To the reader: each result here is what a machine-learned model estimates the named functional would give, not a calculation or measurement. Some random noise has been added.

The estimated HSE06 neutral-interstitial binding energy for a vacant site bordered by three Te in substitutional positions in Si after capturing the Na_i defect is 1.0 eV.
If estimated HSE06 is used for an extra Na atom between lattice sites paired with an interstitial S atom at nearest-neighbour distance in silicon (remark: all defects neutral), the resulting defect-pair binding energy is 1.24 eV.
The neutral-pair binding energy for the first-neighbour pair formed by substitutional Y on the Ge site and a single B interstitial in Ge (Fd-3m), according to estimated HSE06, is 3.57 eV.
Estimated HSE06 predicts the binding energy of the added interstitial for Ge (Fd-3m) containing the Mn interstitial attached to a vacant site bordered by one Se in substitutional positions (remark: all defects neutral) to be 3.6 eV.
[estimated HSE06] The pair binding strength (energy by which the neutral pair lies below its separate neutral constituents) for substitutional Ni on the Ge site immediately neighbouring substitutional Ni on the Si site in SiGe, ordered as zinc blende (the real alloy is random) is 0.1 eV.
The estimated HSE06 functional places the attachment energy (one extra neutral interstitial joining a neutral cluster, positive if bound) for one Nb atom in an interstitial position added to a vacancy whose nearest neighbours include two Se in germanium at about 2.21 eV.
Evaluating the binding energy (separated minus paired, all defects neutral) for the Li-on-Ge substitution and Sc at a site normally held by Ge side by side in SiGe, ordered as zinc blende (the real alloy is random) with estimated HSE06 gives about 2.97 eV.
Entry for a pair of adjacent defects in Si (Fd-3m) comprising a substitutional O atom and an interstitial W atom: estimated HSE06 pair binding energy (energy of the isolated neutral defects minus that of the neutral pair) = 1.99 eV.
If you need the binding energy (neutral pair relative to its separate neutral parts, positive if bound) for Ge (Fd-3m) containing interstitial Ag and substitutional N on the Ge site as nearest neighbours, estimated HSE06 gives 1.31 eV.
With estimated HSE06, the pair binding energy (neutral charge states, negative if unbound) for F substituting for Ge with substitutional Br on the Ge site as its nearest neighbour in SiGe, ordered as zinc blende (the real alloy is random) is 2.10 eV.
Estimated defect-defect binding energy for SiGe, ordered as zinc blende (the real alloy is random) with a vacancy on the Si sublattice sitting right next to Ta at an interstitial site (remark: all defects neutral) (estimated HSE06): about 2.6 eV.
In the estimated HSE06 description of a single Li interstitial directly beside Cr at a site normally held by Ge in SiGe (F-43m), the neutral complex binding energy is about 1.7 eV.
For a cluster of two As and one Zn substituted next to a vacancy in Si (Fd-3m), the cluster binding energy (isolated neutral vacancy and dopants minus the neutral cluster) at the estimated HSE06 level of theory is 5.0 eV.
What does estimated HSE06 give for the pair binding strength (energy by which the neutral pair lies below its separate neutral constituents) of the nearest-neighbour pair of Re at a site normally held by Si and Sc substituting for Ge in SiGe? 2.44 eV.
The predicted pair binding energy (neutral charge states, negative if unbound) for one Pd atom in an interstitial position and one Zn atom in place of a host Si atom side by side in SiGe (F-43m), using estimated HSE06, is about 1.7 eV.
Based on estimated HSE06, the defect binding energy (pair and separate parts all uncharged, positive means bound) for Ge (Fd-3m) with a substitutional Pt atom sitting right next to an interstitial Ni atom is estimated at about 1.6 eV.
The short answer is that the estimated HSE06 attachment energy (one extra neutral interstitial joining a neutral cluster, positive if bound) for a monovacancy with two Si substituted in its first shell in germanium after capturing one Cr atom in an interstitial position is about 3.7 eV.
